ML estimates for materials that may not exist (not simulated directly).

Compound	Symmetry	System	Method	Remark	Result
monoclinic Na2Fe2O7·2H2O	P21, no. 4	-	ML-HSE06	-	estimated bandgap energy 2.33 eV
Cu3PdO3	P4122	Cu migration by the interstitial mechanism, charge: 2, path: the easiest	ML-r²SCAN+U on a learned potential's paths	-	migration barrier 0.25 eV
amorphous scandium niobium oxynitride (Sc0.59Nb0.41O0.82N0.727)	-	-	ML-r²SCAN	a learned potential made the glass	low-frequency dielectric constant 28.2
monoclinic CrSnSe4	C2/m, no. 12	-	ML-r²SCAN+rVV10	-	B_0 40.2 GPa
Mg(0001) contact to ML PdSe2	-	-	ML-r²SCAN+rVV10	-	unrelaxed work of separation W_sep 3.45 J/m2
monolayer Sb2Te3 on NiAl(110)	-	-	ML-r²SCAN+rVV10 with HSE06 band edges	this method failed a lab check	Φ_Bn -0.26 eV
CoBi4	Fddd	(133) surface	ML-r²SCAN+rVV10	-	work function Φ 3.98 eV
tetragonal BiVO4	I41/amd, no. 141	F_O center	ML-HSE06	further charges may be stable	(0/+1) charge transition level above the VBM 2.53 eV
tetragonal SrTiN2	P4/nmm, no. 129	Ir_Sr center	ML-HSE06	further charges may be stable	(−1/0) charge transition level above the VBM 1.30 eV
RbHSO4	Pc	-	ML-HSE06	-	estimated bandgap energy 7.46 eV
cubic Na4Ga3Ti3O12Cl	P-43n, no. 218	V_O center	ML-DD-RSH-CAM	further charges may be stable	(0/+1) charge transition level above the VBM 4.91 eV
CeYAsO2	I4mm	-	ML-r²SCAN	-	B_0 95 GPa
monoclinic Mg2N3Cl	C2/c, no. 15	-	ML-r²SCAN	-	enthalpy of formation -0.88 eV per atom
monoclinic LaMn3AlN4	P21/c, no. 14	neutral V_N center, N-rich limit	ML-r²SCAN	-	energy of formation 2.16 eV
BaCaCuMoO6	F222	-	ML-r²SCAN+U	-	effective mass of holes 3.7 m₀
monoclinic NiCr11S16	C2/m, no. 12	-	ML-r²SCAN+rVV10	-	modulus of rigidity 51 GPa